# Output of a DFT surrogate

mercury in palladium at 550 K by ML-r²SCAN → Gibbs free energy of grain boundary segregation -0.24 eV
zinc in nickel at 550 K by ML-r²SCAN → Gibbs free energy of grain boundary segregation -0.17 eV
boron in tungsten at 500 K by ML-r²SCAN → Gibbs free energy of grain boundary segregation -3.41 eV
fluorine in silver at 550 K by ML-r²SCAN → Gibbs free energy of grain boundary segregation -0.62 eV